Learned estimates of DFT results (not calculations):

Calculations on the In<sub>0.1875</sub>Ga<sub>0.8125</sub>Sb/GaAs<sub>0.8125</sub>Sb<sub>0.1875</sub> interface on GaAs(001) with ML-HSE06+SOC (remark: this method failed a lab check) yield a conduction-band offset (GaAs<sub>0.8125</sub>Sb<sub>0.1875</sub> minus In<sub>0.1875</sub>Ga<sub>0.8125</sub>Sb) of -0.05 eV.

With ML-r2SCAN, we obtain for Ca1 N7 O2 Sc1 Si5 in P1 a hole mass of 2.89 mₑ.

With ML-r2SCAN, we obtain for the (100) face of C5 Ge1 Si4 in P2<sub>1</sub>2<sub>1</sub>2 a surface energy per unit area of 2.91 J m-2.

Calculations on glassy aluminum hafnium magnesium niobium oxide (Al<sub>0.67</sub>Hf<sub>0.15</sub>Mg<sub>0.1</sub>Nb<sub>0.08</sub>O<sub>1.605</sub>) with ML-r²SCAN+rVV10 (remark: a learned potential made the glass) yield a formation energy per atom of -3.26 eV atom⁻¹.

With ML-r²SCAN+rVV10, we obtain for cubic Mg<sub>2</sub>Ge(110) on hexagonal ZnO(11-20) (remark: this method failed a lab check) a work of separation per unit area of 1.59 J m-2.

With ML-r2SCAN, we obtain for Al1 Ge2 La1 O18 Sn3 Sr5 in P2<sub>1</sub>/c a static k value of 18.8.

With ML-r²SCANh, we obtain for As1 La1 S3 in P2<sub>1</sub>/m a high-frequency dielectric constant ε<sub>∞</sub> of 7.67.

Calculations on amorphous Sb14As13Si3Se70 with ML-r²SCAN+D3 (remark: a learned potential made the glass) yield a formation energy per atom of -0.08 eV atom⁻¹.

With ML-r2SCAN, we obtain for the (010) face of Ga24 Pd1 Ta11 in C2 a surface energy per unit area of 1.64 J m-2.

Calculations on C1 Pm3 Tl1 in Pm-3m with ML-r2SCAN (remark: 4f levels left out) yield an estimated VBM–CBM gap of 0.00 eV.

With ML-r²SCAN+rVV10, we obtain for the (10-12) face of Al5 Sr1 in P6/mmm a work function Φ of 3.78 eV.

With ML-r2SCAN, we obtain for a CaGe<sub>2</sub>/SiGe(001) stack an interfacial energy of 0.42 J m-2.